Rough figures, taken from calculations and perturbed at random.

Note on migration of the Hf_Sc–Vac_Sc pair in bixbyite Sc2O3 (2- charge state): max. E_TS over solute jumps with approximate DFT-HSE06 is about 3.68 eV.
System: migration of the Sn_Ag–Vac_Ag pair in fcc Ag; functional: approximate DFT-r2SCAN; max. E_TS over solute jumps: 0.68 eV.
Approximate DFT-HSE06 puts the max. E_TS over solute jumps for migration of the B_Si–Vac_Si pair in diamond-cubic Si (neutral charge state, unpaired electrons: 1) at about 3.07 eV.
For the max. E_TS over solute jumps for Ca migration by the vacancy mechanism in ZnSe (F-43m, zinc-blende, on Zn's site, paired with a vacancy of Zn, charge -2) (remark: The r2SCAN search in 128 sites also met a path whose top is at only about 1.3 eV), the approximate DFT-r2SCAN value is 0.43 eV.
Note that the approximate DFT-HSE06 max. E_TS over solute jumps for migration of the Zn_Al–Vac_Al pair in corundum Al2O3 (4- charge state) (remark: The guest and the vacancy have formal charges of one sign, so they may repel, and be kept together only by the definition) is about 1.95 eV.
